Machine-learning estimates, not calculations

P4/mmm MnPt(101) on R-3m Bi(01-12) by estimated r2SCAN+rVV10 → work of separation per unit area 1.71 J/m²
CuInS2(101) (I-42d)/TiNiSn(110) (F-43m) by estimated r2SCAN+rVV10 → work of separation per unit area 1.95 J/m²
P6/mmm SrPd5(0001) on Fm-3m Cu(100) by estimated r2SCAN+rVV10 → work of separation per unit area 3.63 J/m²
IrGe(001) (Pnma)/MnS(100) (Fm-3m) by estimated r2SCAN+rVV10 (remark: this method failed a lab check: work of separation) → work of separation per unit area 1.11 J/m²
CuAu(101)/GaN(10−10) (wurtzite type) by estimated r2SCAN+rVV10 (remark: this method failed its lab check) → interface separation energy 1.62 J/m²
P4/nmm Ta2Se(001) on Pnma Pt2Ge3(201) by estimated r2SCAN+rVV10 → work of separation per unit area 0.71 J/m²
Co2Si(001) (Pnma)/HfTe3(001) (P21/m) by estimated r2SCAN+rVV10 → work of separation per unit area 1.34 J/m²
Zn(0001) (P63/mmc)/CdTe(100) (F-43m) by estimated r2SCAN+rVV10 (remark: this method failed a lab check: work of separation) → work of separation per unit area 0.57 J/m²
WC(11-20) (P-6m2)/Ni(110) (Fm-3m) by estimated r2SCAN+rVV10 → work of separation per unit area 4.08 J/m²
Aem2 Ta3S2(010) on Pm-3m PrHg(110) by estimated r2SCAN+rVV10 → work of separation per unit area 1.41 J/m²
V3B4(110) (Immm)/Pd3Sn(110) (Pm-3m) by estimated r2SCAN+rVV10 → work of separation per unit area 3.5 J/m²
Pm-3m HoHg(111) on R-3c Fe2O3(0001) by estimated r2SCAN+rVV10 (remark: this method failed a lab check: work of separation) → work of separation per unit area 3.84 J/m²
Fm-3m ThN(100) on P42/mnm FeF2(110) by estimated r2SCAN+rVV10 (remark: this method failed a lab check: work of separation) → work of separation per unit area 2.27 J/m²
Pm(0001) (P63/mmc)/ZrSi(111) (Cmcm) by estimated r2SCAN+rVV10 → work of separation per unit area 2.58 J/m²
CuBS2(101) (I-42d)/Bi2Te3(0001) (R-3m) by estimated r2SCAN+rVV10 → work of separation per unit area 0.5 J/m²
P4/mmm FePt(100) on Fm-3m Ag(111) by estimated r2SCAN+rVV10 → work of separation per unit area 2.58 J/m²
Pm-3m BaMoO3(100) on Pnma IrSi(011) by estimated r2SCAN+rVV10 → work of separation per unit area 2.19 J/m²
P63/mmc Zr2InN(10-10) on Pnma Ni3B(001) by estimated r2SCAN+rVV10 → work of separation per unit area 2.95 J/m²
Cr(110) (Im-3m)/KYS2(0001) (R-3m) by estimated r2SCAN+rVV10 (remark: this method failed a lab check: work of separation) → work of separation per unit area 0.33 J/m²
Co(0001)/Si-terminated Mo3Si(110) (A15 type) by estimated r2SCAN+rVV10 (remark: this method has passed no lab check, and failed one on pairs that react) → interface separation energy 3.93 J/m²
FeAs2(010) (Pnnm)/MoO3(100) (Pnma) by estimated r2SCAN+rVV10 → work of separation per unit area 0.4 J/m²
V(110)/ZrSi(111) (FeB type) by estimated r2SCAN+rVV10 (remark: this method has passed no lab check, and failed one on pairs that react) → interface separation energy 3.89 J/m²
Pt(111)/Ti2N(110) (anti-rutile type) by estimated r2SCAN+rVV10 (remark: this method has passed no lab check, and failed one on pairs that react) → interface separation energy 4.89 J/m²
P6/mmm AlB2(10-12) on Fm-3m Ag(111) by estimated r2SCAN+rVV10 → work of separation per unit area 1.84 J/m²